Formula; Method; Remark; Result
PbTiO3/K0.5Na0.5NbO3 heterostructure (substrate: NaNbO3(001)); an ML model of a dielectric-dependent hybrid + spin-orbit coupling; this method failed a lab check; electron barrier from the first layer into the second -0.44 eV
BaWO4(101)–Ta(110) interface; ML-r²SCAN+rVV10; this method failed a lab check; work of separation 0.88 J/m²